Estimated by a model fitted to DFT

Fm-3m Ag(111) on Pbcn MgTe2O5(010) / ML-predicted r2SCAN+rVV10 (remark: this method failed a lab check: work of separation) / work of separation 0.7 J/m²
Pmn2_1 AgCu2PS4(010) deposited on Pmc2_1 AlGaN2(010) [wurtzite (10-10)] / ML-predicted r2SCAN+rVV10 / work of separation 0.72 J/m²